# Predictions of a model fitted to DFT for materials that may not exist (not first-principles results)

With ML-r2SCAN meta-GGA, we obtain for the (110) surface of Cs13Pt19N6 (space group Pm-3m) a work function of 2.3 eV.

With ML-r2SCAN+rVV10, we obtain for amorphous Si49Sb14Se26Te11 (remark: a learned potential made the glass) a volumetric mass density of 3.9 g/cm³.